Calculated results with some random noise added

Hf_i [0] in C (diamond-cubic) was studied in approximate r2SCAN, where its migration energy (in all three dimensions) equals 3.55 eV.
Within approximate r2SCAN, mobile interstitial Ni in charge state 0 in wurtzite BeO is found to have a migration barrier (within the (0 0 1) plane) of 0.14 eV.
Diffusing Mn interstitials with charge +1 in SiC [P63mc] (4H) was studied in approximate r2SCAN (remark: The lowest form's or the saddle's largest moves, in the smaller cell and then in HSE06, add up to over 0.8 Å, so HSE06's value is less sure; At the highest saddle the closed shell isn't the lowest electronic state; If the spin changes on the way, to 2 unpaired electrons, the barrier in r2SCAN in the smaller cell could be as low as 3.01 eV; If the spin changes on the way, to 4 unpaired electrons, the barrier in r2SCAN could be as low as 2.41 eV; If the spin changes on the way, to 4 unpaired electrons, the barrier in HSE06 could be as low as 2.28 eV), where its migration barrier (within the (0 0 1) plane) equals 3.29 eV.
Interstitially diffusing Pt in the 0 charge state in Sc2O3 (bixbyite) was studied in approximate r2SCAN, where its kinetic barrier to long-range diffusion (in all three dimensions) equals 0.88 eV.
Within approximate r2SCAN, C migration by the interstitial mechanism in Al2O3 [R-3c] (corundum, charge -2) is found to have a migration enthalpy (in all three dimensions) of 2.1 eV.
Within approximate HSE06, interstitial In atoms in charge state +1 in ZnTe (zinc-blende) (remark: The lowest form's or the saddle's largest moves, in the smaller cell and then in HSE06, add up to over 0.8 Å, so HSE06's value is less sure) is found to have an activation energy for migration (in all three dimensions) of 0.99 eV.
Within approximate r2SCAN, Co(i) in charge state +3 in GeO2 (rutile) (remark: At the highest saddle the closed shell isn't the lowest electronic state; If the spin changes on the way, to 4 unpaired electrons, the barrier in r2SCAN in the smaller cell could be as low as 1.75 eV; If the spin changes on the way, to 2 unpaired electrons, the barrier in r2SCAN could be as low as 1.59 eV; If the spin changes on the way, to 2 unpaired electrons, the barrier in HSE06 could be as low as 1.46 eV) is found to have a migration barrier (along [1 -1 0]) of 3.09 eV.
Within approximate HSE06, Ga(i) with charge +1 in HfZrO4 (ordered ferroelectric) is found to have a kinetic barrier to long-range diffusion (along [1 0 0]) of 1.62 eV.
The Cl interstitial in charge state +1 in WS2 [P63/mmc] (bulk 2H) was studied in approximate r2SCAN, where its rate-limiting migration barrier (within the (0 0 1) plane) equals 0.2 eV.
Within approximate r2SCAN, Cr on the Ti site paired with a Ti vacancy in TiN [Fm-3m] (rock-salt) (remark: The lowest form has the vacancy as far from the guest as the definition allows, so they may repel, and be kept together only by the definition) is found to have a migration barrier (in all three dimensions) of 4.62 eV.
Cr_i carrying total charge +3 in InGaZnO4 [P2/m] (ordered crystalline, unpaired electrons: 3) was studied in approximate r2SCAN (remark: r2SCAN's barrier changed by +0.41 eV from the smaller supercell to the larger, so it may not be converged in the cell's size), where its activation energy for migration (along [0 1 0]) equals 1.13 eV.
Interstitial Sn with charge +2 in LiTaO3 (rhombohedral) was studied in approximate r2SCAN, where its migration energy (in all three dimensions) equals 3.94 eV.